Approximate values: calculated results with some random noise added.

The table lists the approximate HSE06 highest saddle-point energy for solute jumps for diffusion of Si-site Bi via Si vacancies in cubic SiC (F4̄3m, 3C, charge state -1, unpaired electrons: 2) (remark: The final single points moved r2SCAN's barrier by +0.19 eV, so it depends on the k-points, or on which electronic state a run finds; At the lowest form or the saddle a carrier is only weakly bound, and spreads over much of the supercell; In HSE06 the form with 0 unpaired electrons is 0.09 eV lower, and its own barrier is 4.93 eV) as 3.43 eV.
Approximate HSE06 (1-/0) thermodynamic transition level above the valence band edge for Sc on Si's site next to interstitial O in 4H-SiC (P63mc): about 1.30 eV.
Applied to the monoclinic Al₂O₃ (100)/ZnTe (110) interface, approximate r2SCAN+rVV10 with HSE06 band edges gives the electron barrier from the substrate into the film as 1.98 eV.
Density functional theory with approximate r2SCAN puts the upper-bound migration barrier for 3D percolation for La migration by the vacancy mechanism in Al2O3 (C2/m, θ-phase, on Al's site, paired with a vacancy of Al, charge -3) (remark: The r2SCAN search in the smaller supercell gave a path whose top lies 0.3 eV above this path's highest saddle in that same cell) at 4.16 eV.
The E(impurity in Si₀.₅Ge₀.₅) − E(impurity in Si) for substitutional B on Ge or Si sites at the Si₀.₅Ge₀.₅/Si(110) interface (sheet concentration of 1.19×10¹⁴ atoms/cm²) (remark: the alloy is an ordered stand-in), according to approximate r2SCAN, is about -0.2 eV.
Estimated substitutional impurity energy in the bulk of the silicon, referenced to the principal interfacial site for Al incorporated on Ge or Si sites at the boundary between the Ge layer and the underlying Si(111) (sheet concentration of 1.95×10¹⁴ atoms/cm²) (approximate r2SCAN): 0.6 eV.
Approximate r2SCAN puts the interfacial segregation energy relative to bulk GaAs for Sc in place of Al or Ga at the interface of AlAs on GaAs(001) (1.56×10¹⁴ per cm²) at -0.10 eV.
Based on approximate r2SCAN, the grain-boundary segregation free energy ΔG_seg for phosphorus in tantalum at 450 K is estimated at -2.07 eV.
[approximate HSE06+SOC] The segregation energy ΔE_seg vs. bulk for Al for Si in plane 2 (site 3, with 2 Ge and 2 Si as neighbours) at a contact of amorphous Ti0.50(Si,Ge)0.50 on Si0.5Ge0.5, wide sample 6 is about -0.66 eV.
Method: approximate HSE06+SOC; property: electron barrier from the first layer into the second layer; structure: the junction between InGaAs (In content 68.75%) and ZnTe on MgS₀.₅Te₀.₅(110) (remark: this method failed a lab check: barrier for electrons); value: 1.7 eV.
For the lowest obtained energy ΔE_min at 3.73 Å defect spacing and charge +2, measured from the closest-pair configuration for S_N-Ge_Ga in wurtzite GaN, the approximate r2SCAN value is about -0.43 eV.
With approximate r2SCAN+rVV10 with HSE06 band edges, the electron barrier from the substrate into the film for the Li₃Sb (110)/In₄Te₃ (010) interface is about 1.2 eV.
With approximate HSE06, the metastable (4+/5+) thermodynamic transition level above the valence band edge for N on O's site next to a vacancy of O in HfZrO4 (Pc, an ordered alloy) (remark: N_O–v_O(+5) may not be converged; a level of N_O–v_O may be missing) is about 1.53 eV.
The entry for Feᵢ migration in tetragonal ZrSiO₄ (I4₁/amd, zircon-type, charge state +3, unpaired electrons: 5) records the approximate HSE06 energy barrier for migration along [0 0 1] as about 0.1 eV.
The approximate r2SCAN data give the migration barrier in all three dimensions for Fᵢ migration in cubic Mo (Im3̄m, bcc) as 0.1 eV.
The approximate r2SCAN functional places the migration energy in the (0 0 1) plane for Auᵢ migration in trigonal La₂O₃ (lanthanum oxide) (P3̄m1, hexagonal, charge state +1) at 0.63 eV.
System: tin substituted for gallium or indium at the interface between In₀.₂₅Ga₀.₇₅As and the GaAs(001) substrate (sheet concentration of 1.56×10¹⁴ atoms/cm²); functional: approximate r2SCAN; interfacial segregation energy relative to bulk GaAs: -0.12 eV.
Approximate HSE06 puts the interfacial segregation energy relative to bulk In₀.₅Ga₀.₅As for Si in place of Ga or In at the interface of In0.5Ga0.5As on InP(001) (1.43×10¹⁴ per cm²) (remark: another sort of site lies lower) at about 0.04 eV.
